- NaLi₃Ni₃PbF₁₂ (space group P2₁/c, No. 14): ML-r2SCAN+U zero point energy 50.6 meV/atom